Surrogate-model predictions

Task: estimate the ML-r²SCAN+rVV10 result for orthorhombic NiSi (011)/cubic FeNi₃ (100).
Answer: work of separation (WoS) 3.87 J m⁻²

Q: What does ML-r²SCAN+rVV10 give for Im-3m Cs(111) on Fm-3m PbSe(111) (remark: this method failed a lab check: work of separation)?
A: The work of separation (WoS) is 0.85 J m⁻².